CsC2N7O6 (#2) was studied in ML-r2SCAN meta-GGA, where its static k value equals 4.17. amorphous Zr60Ti25Ba15 oxide was studied in ML-r²SCAN with HSE06's shift (remark: a learned potential made the glass; this method failed a lab check), where its predicted Tauc gap energy E_T equals 4.56 eV. I4/mmm WSi2(001) deposited on Pna2_1 BiInO3(110) was studied in ML-r²SCAN+rVV10 (remark: this method failed a lab check), where its interfacial work of separation equals 2.18 J/m². Within ML-r²SCAN with HSE06 band edges, Ni5Ga3 on AlAs(110) (remark: this method failed a lab check) is found to have an electron injection barrier of 0.81 eV. Within ML-r²SCAN+rVV10, BaMo2PdBO2N (#129) is found to have an incompressibility of 176 GPa. Si0.79La0.15Mg0.06OxNy glass (N/(N+O) = 0.1) was studied in an ML model of a learned potential, where its dens. equals 3.03 g cm⁻³. La9V4Sn21RhW3 (#47) was studied in ML-r²SCAN+rVV10, where its predicted band gap equals 0.00 eV. Within ML-r²SCAN+rVV10 with HSE06 band edges, an I4/mmm MoSi2(001) contact on P-1 HfZrO4(001) [baddeleyite (001)] (remark: this method failed a lab check) is found to have an electron injection barrier of 1.17 eV. Bi3AlS6 (#40) was studied in ML-r²SCAN+rVV10, where its G-modulus equals 16.5 GPa. largely disordered HfPb deposited on a-ZrO2 was studied in ML-r2SCAN meta-GGA (remark: a learned potential made the glass; this method failed a lab check), where its metal gate effective work function equals 3.59 eV. Within ML-r2SCAN meta-GGA, AuYbO2 (R-3m) is found to have a G-modulus of 33.4 GPa. Within ML-r²SCAN+rVV10, Mg2BeZn2Te5 (#119) is found to have a G-modulus of 20.4 GPa.